compound & symmetry & method & DOS at the Fermi level [per eV per atom] \\
\hline
Hf$_{3}$Zr$_{3}$Sn$_{4}$Ge$_{8}$ & Ama2 & ML-r2SCAN meta-GGA & 0.31 \\
TiNi2Cu2 & Immm & ML-r2SCAN meta-GGA & 0.60 \\
LaNi$_{3}$ZrAl & P2/m & ML-r2SCAN meta-GGA & 0.7 \\
Ba6Al2Ga3Pd6Au4 & P-3m1 & ML-r2SCAN meta-GGA & 0.46 \\
Zr$_{14}$NiC$_{2}$N$_{12}$ & I4/mmm & ML-DFT (PBEsol) & 0.30 \\
Hf$_{2}$Pt$_{9}$Ti & P4/mmm & ML-r2SCAN meta-GGA & 0.11 \\
Ta2NbFe7Si2 & P-1 & ML-r2SCAN meta-GGA & 0.6 \\
V$_{6}$GaMg$_{5}$ & Immm & ML-r2SCAN meta-GGA & 0.38 \\
AuMgRhPd & F$\bar{4}$3m & ML-r2SCAN meta-GGA & 0.7 \\
Ag$_{2}$PbMnBr$_{8}$ & Amm2 & ML-r2SCAN+U+rVV10 & 0.46 \\
Sn4C3O2 & R-3m & ML-r2SCAN meta-GGA & 0.11 \\
La$_{2}$AgMnSe$_{5}$ & Cmc2$_{1}$ & ML-r2SCAN+rVV10 & 0.32 \\
Ba$_{8}$AlHg$_{3}$ & C222 & ML-r2SCAN meta-GGA & 0.7 \\
MgPd$_{6}$Sb & P4/mmm & ML-r2SCAN meta-GGA & 0.55 \\
GaBiSb & P2$_{1}$3 & ML-r2SCAN meta-GGA & 0.38 \\
TiPt$_{3}$Al$_{2}$ & P4/mmm & ML-r2SCAN meta-GGA & 0.42 \\